Rough figures, taken from calculations and perturbed at random.

For the binding energy E_b (energy cost of separating the pair) for Fermi energy at the valence band edge for Hf on Al's site next to Ti on Al's site in wurtzite AlN (P63mc), the approximate HSE06 value is about -0.6 eV.
With the approximate HSE06 functional, the (+1/-2) level's depth below the conduction band minimum for an oxygen–titanium divacancy (V_O–V_Ti) in anatase (TiO₂) (remark: the host may rearrange around v_O–v_Ti(+1)) works out to about 1.53 eV.
The approximate r2SCAN result for the (+1/-1) level relative to the valence band maximum of phosphorus-site nitrogen paired with phosphorus-site sulfur (N_P–S_P) in 3C-GaP (remark: the host may rearrange around N_P–S_P(-1)) is 1.83 eV.
Note on interfacial As-site Bi in the Al₀.₂₅Ga₀.₇₅As/GaAs(001) heterostructure (areal density 1.56 × 10¹⁴ cm⁻²): site-energy difference ΔE (Al₀.₂₅Ga₀.₇₅As interior − GaAs interior) with approximate HSE06 is 0.1 eV.
Next is Te migration by the vacancy mechanism in GaAs (F-43m, zinc-blende, on As's site, paired with a vacancy of As, charge +2) (remark: The guest and the vacancy have formal charges of one sign, so they may repel, and be kept together only by the definition; The lowest form's or the saddle's largest moves, in the smaller cell and then in HSE06, add up to over 0.8 Å, so HSE06's value is less sure), where approximate r2SCAN puts the energy barrier for three-dimensional migration at 2.68 eV.
With the approximate r2SCAN+rVV10 with HSE06 band edges functional, the valence band lineup (BeO measured from MgGeAs₂) for the hexagonal BeO(101̄0)/chalcopyrite MgGeAs₂(110) interface works out to -3.9 eV.
The energy barrier for three-dimensional migration obtained with approximate r2SCAN for Ga migration by the interstitial mechanism in ZnSe (F-43m, zinc-blende, charge +1) is about 0.63 eV.
For gallium diffusing interstitially in HfSiO₄ (#141, zircon-type, charge state +3), approximate r2SCAN gives the migration barrier E_m in the [0 0 1] direction as about 0.69 eV.
Turning to BiClTe on In2Se3-tet (remark: this method failed a lab check: barrier for holes), the approximate r2SCAN+rVV10 with HSE06 band edges valence band lineup (In₂Se₃-tet measured from BiClTe) amounts to about -0.04 eV.
The value we adopt for the approximate HSE06 binding energy E_b (energy cost of separating the pair) for neutral pair from neutral constituents of oxygen-site fluorine paired with yttrium-site germanium (F_O–Ge_Y) in cubic Y₂O₃ (#206) is 2.86 eV.
For reference, the approximate r2SCAN upper bound for the barrier height of long-range 3-D migration for nickel diffusing interstitially in ZrO₂ (#14, monoclinic, charge state 0) is 2.34 eV.
Turning to Cu as an interstitial at the interface of GaAs on Ge(001) (1.55×10¹⁴ per cm²) (remark: another sort of site lies lower), the approximate HSE06 partitioning energy (bulk GaAs minus bulk Ge) amounts to about 0.27 eV.
Our approximate r2SCAN (VASP, relaxed) estimate of the change in electron Schottky barrier height for the As-for-Si substitution in layer 2 of a-Ti₀.₅₀Si₀.₅₀/Si interface sample 17 (site 4, NN: 3 Ti + 3 Si) is about -0.22 eV.
For a system consisting of migration of the Mo_Ru–V_Ru pair in Ru (#194, hcp), the approximate r2SCAN binding energy between a solute atom and a vacancy (positive if favourable) is 0.01 eV.
